ZrLu3CuAu3Si4 in P63/mmc, neutral Cu vacancy, Cu-rich | ML-r2SCAN | formation energy E_f 1.42 eV
TaC in P63/mmc, (10-11) surface | ML-r2SCAN | surface formation energy 2.73 J m⁻²
In0.25Ga0.75As0.9375P0.0625/GaAs1−xPx (x = 0.375) interface (substrate: In0.0625Al0.9375As(001)) | ML-HSE06+SOC (remark: this method failed a lab check) | conduction-band edge of GaAs0.625P0.375 above that of In0.25Ga0.75As0.9375P0.0625 0.40 eV
K3Ti2Br9 in P21 | ML-r2SCAN+U+rVV10 | heat of formation -1.69 eV per atom
Zn2FeNbO6 in R3 | ML-PBEsol+U | static dielectric constant 37.2
Th4Ti2Ge2Sb3Te7 in Cmc21 | ML-HSE06 | predicted band gap 0.05 eV
PdGa5/AlGaN2(000-1) | ML-r2SCAN | areal energy density of the interface 1.29 J m⁻²
(10-14)-oriented RbGdS2 surface in R-3m, from the bulk band edges | ML-HSE06 | ionization potential 5.22 eV